a-Sc0.7Hf0.3O1.2N0.3/GaN gate stack by ML-r2SCAN with hybrid band edges (remark: a learned potential made the glass; this method failed a lab check) -> CBO (insulator minus the semiconductor) 1.30 eV
a-Si0.8Ge0.2O2/4H-SiC gate stack by ML-r2SCAN with hybrid band edges (remark: a learned potential made the glass; this method failed a lab check) -> CBO (insulator minus the semiconductor) 2.21 eV
a-Ti0.9Si0.1O2/Ge gate stack by ML-r2SCAN with hybrid band edges (remark: a learned potential made the glass; this method failed a lab check) -> CBO (insulator minus the semiconductor) 1.24 eV
a-Al0.8Nd0.2O1.5/GaN gate stack by ML-r2SCAN with hybrid band edges (remark: a learned potential made the glass; this method failed a lab check; 4f levels left out) -> CBO (insulator minus the semiconductor) 2.33 eV
a-SiO2/SiGe gate stack by ML-r2SCAN with hybrid band edges, after melting in r2SCAN (remark: this method failed a lab check) -> CBO (insulator minus the semiconductor) 3.63 eV
a-Sr0.7Mg0.3O/GaN gate stack by ML-r2SCAN with hybrid band edges (remark: a learned potential made the glass; this method failed a lab check) -> CBO (insulator minus the semiconductor) 1.18 eV
a-B0.6Nb0.4O1.9/Ga2AsP gate stack by ML-r2SCAN with hybrid band edges (remark: a learned potential made the glass; this method failed a lab check) -> CBO (insulator minus the semiconductor) 0.63 eV
a-Lu2O3/InGaP2 gate stack by ML-r2SCAN with hybrid band edges (remark: a learned potential made the glass; this method failed a lab check) -> CBO (insulator minus the semiconductor) 1.65 eV
a-Ti0.7Ta0.3O2.15/InSb gate stack by ML-r2SCAN with hybrid band edges (remark: a learned potential made the glass; this method failed a lab check) -> CBO (insulator minus the semiconductor) 1.91 eV
a-Al0.5B0.5O0.6N0.6/Ge gate stack by ML-r2SCAN with hybrid band edges (remark: a learned potential made the glass; this method failed a lab check) -> CBO (insulator minus the semiconductor) 3.15 eV
a-TaO2.14N0.24/InP gate stack by ML-r2SCAN with hybrid band edges (remark: a learned potential made the glass; this method failed a lab check) -> CBO (insulator minus the semiconductor) 1.66 eV
a-Ga0.7Ba0.3O1.35/InAlAs2 gate stack by ML-r2SCAN with hybrid band edges (remark: a learned potential made the glass; this method failed a lab check) -> CBO (insulator minus the semiconductor) 0.55 eV
a-Ga0.8Al0.2O1.5/Ge gate stack by ML-r2SCAN with hybrid band edges (remark: a learned potential made the glass; this method failed a lab check) -> CBO (insulator minus the semiconductor) 0.65 eV
amorphous Al0.5Si0.5O0.39N0.91 on Ge by ML-r2SCAN with hybrid band edges (remark: a learned potential made the glass; this method failed a lab check) -> CBO (insulator minus the semiconductor) 2.56 eV
amorphous Lu1O0.91N0.39 on monolayer MoS2 by ML-r2SCAN with hybrid band edges (remark: a learned potential made the glass; this method failed a lab check) -> CBO (insulator minus the semiconductor) 2.48 eV
amorphous Nb0.8Hf0.2O2.4 on monolayer MoS2 by ML-r2SCAN with hybrid band edges (remark: a learned potential made the glass; this method failed a lab check) -> CBO (insulator minus the semiconductor) 0.58 eV
amorphous AlPrO3 on Si3Ge by ML-r2SCAN with hybrid band edges (remark: a learned potential made the glass; this method failed a lab check; 4f levels left out) -> CBO (insulator minus the semiconductor) 2.15 eV
amorphous Rh2Si2O7 on 4H-SiC by ML-r2SCAN with hybrid band edges (remark: a learned potential made the glass; this method failed a lab check) -> CBO (insulator minus the semiconductor) 0.82 eV
a-Sr0.8Dy0.2O1.1/4H-SiC gate stack by ML-r2SCAN with hybrid band edges (remark: a learned potential made the glass; this method failed a lab check; 4f levels left out) -> CBO (insulator minus the semiconductor) -0.65 eV
a-Si0.8Ge0.2O1.71N0.19/Si gate stack by ML-r2SCAN with hybrid band edges (remark: a learned potential made the glass; this method failed a lab check) -> CBO (insulator minus the semiconductor) 2.26 eV
a-Zn0.8Er0.2O1.1/1L MoSe2 gate stack by ML-r2SCAN with hybrid band edges (remark: a learned potential made the glass; this method failed a lab check; 4f levels left out) -> CBO (insulator minus the semiconductor) 0.69 eV
amorphous Ge0.9Y0.1O1.95 on 4H-SiC by ML-r2SCAN with hybrid band edges (remark: a learned potential made the glass; this method failed a lab check) -> CBO (insulator minus the semiconductor) 0.02 eV
a-Nb0.7Tb0.3O2.2/4H-SiC gate stack by ML-r2SCAN with hybrid band edges (remark: a learned potential made the glass; this method failed a lab check; 4f levels left out) -> CBO (insulator minus the semiconductor) -0.24 eV
a-Ti2La2O7/GaN gate stack by ML-r2SCAN with hybrid band edges (remark: a learned potential made the glass; this method failed a lab check) -> CBO (insulator minus the semiconductor) 1.39 eV
a-La0.8Si0.2O1.6/1L WS2 gate stack by ML-r2SCAN with hybrid band edges (remark: a learned potential made the glass; this method failed a lab check) -> CBO (insulator minus the semiconductor) 3.45 eV
a-Be0.7Ta0.3O1.45/GaN gate stack by ML-r2SCAN with hybrid band edges (remark: a learned potential made the glass; this method failed a lab check) -> CBO (insulator minus the semiconductor) 1.92 eV
amorphous Ge0.9Dy0.1O1.95 on monolayer WSe2 by ML-r2SCAN with hybrid band edges (remark: a learned potential made the glass; this method failed a lab check; 4f levels left out) -> CBO (insulator minus the semiconductor) -0.10 eV
a-Ta0.5Al0.5O1.71N0.19/Si gate stack by ML-r2SCAN with hybrid band edges (remark: a learned potential made the glass; this method failed a lab check) -> CBO (insulator minus the semiconductor) 0.75 eV
a-HfSnO4/InGaP2 gate stack by ML-r2SCAN with hybrid band edges (remark: a learned potential made the glass; this method failed a lab check) -> CBO (insulator minus the semiconductor) 0.19 eV
amorphous Nb0.7Er0.3O2.2 on monolayer WSe2 by ML-r2SCAN with hybrid band edges (remark: a learned potential made the glass; this method failed a lab check; 4f levels left out) -> CBO (insulator minus the semiconductor) 0.08 eV
a-Ba0.8Ge0.2O1.2/1L MoS2 gate stack by ML-r2SCAN with hybrid band edges (remark: a learned potential made the glass; this method failed a lab check) -> CBO (insulator minus the semiconductor) 3.05 eV
a-Be0.9Nd0.1O0.64N0.27/GaN gate stack by ML-r2SCAN with hybrid band edges (remark: a learned potential made the glass; this method failed a lab check; 4f levels left out) -> CBO (insulator minus the semiconductor) 2.08 eV